Machine-learned estimates follow: all values approximate what the named method would give, and none is a calculation or measurement. Some random noise has been added.

For the Sb(0001)/fluorite-type CoSi2(110) stack with F at 0.43 monolayer coverage between the layers (remark: this method has passed no lab check, and failed one on pairs that react), the relaxed work of separation (impurity left on the energetically preferred surface) expected from surrogate r2SCAN+rVV10 is 0.93 J/m².
The predicted work of separation (relaxed, with the impurity staying on whichever surface gives the lower energy) for Al3Sc(111)/HfC(001) (rock salt structure) with Cl at an areal density of 9.3 nm^-2 between film and substrate (remark: not checked against measurements), using surrogate r2SCAN, is about 0.34 J/m².
Our surrogate r2SCAN+rVV10 estimate of the impurity-modified work of separation for the interface between Au(111) and Re-ended rhenium diboride-type ReB2(0001) containing 1.2e15 atoms/cm² of F (remark: this method has passed no lab check, and failed one on pairs that react) is 0.5 J/m².
With surrogate r2SCAN+rVV10, the relaxed work of separation (cost per unit area of detaching the film, with the impurity on the more favourable face) for W(110) bonded to V-ended A15-type V3Si(001) with 6.9e14 F atoms per square centimetre in between (remark: this method has passed no lab check, and failed one on pairs that react) is 1.62 J/m2.
What does surrogate r2SCAN+rVV10 give for the work of separation (relaxed, with the impurity staying on whichever surface gives the lower energy) of a layer of Ta(110) on a substrate of YOF(0001) (rhombohedral oxyfluoride structure) with 1/4 ML of Mg sandwiched between them (remark: this method failed a lab check: a work of adhesion's change between two substrates)? about 0.59 J/m².
Method: surrogate r2SCAN; property: impurity-modified work of separation; structure: the Cr(110)/Na2O(111) (antifluorite structure) stack with an amount of Si equivalent to 0.62 ML between the layers (remark: not checked against measurements); value: 0.6 J/m².
If you need the interfacial work of separation (both surfaces relaxed, impurity retained by the one that binds it more strongly) for a film of Al(111) on B-ended aluminium diboride-type ZrB2(0001) with 11.5 Cl atoms per square nanometre at the interface (remark: not checked against measurements), surrogate r2SCAN gives about 0.40 J/m².
